1. CaGa2SnS6 (Cccm, no. 66): ML-r2SCAN V/N 22.8 Å³ per atom
2. CaSr2O4 (P2/c, no. 13): ML-HSE06 sub-bandgap reflectance 0.082
3. TiSnO4 (I-4m2, no. 119): ML-r2SCAN C44 45.9 GPa
4. BaSr2AsN (P4/mmm, no. 123): ML-r2SCAN+rVV10 real part of the dielectric function at 633 nm 9.4
5. Cr2B2MoH2F16 (Pmmn, no. 59): ML-r2SCAN+U F_vib(1000 K) -188 meV/atom
6. Ni2Pd3Zn (P4/mmm, no. 123): ML-r2SCAN Pugh ratio (K/G) 2.79
7. Ag3InP2 (Ibam): ML-r2SCAN+rVV10 E_coh 3.13 eV atom⁻¹
8. LiMoN2 (Pbca): ML-r2SCAN D_calc 5.10 g/cm³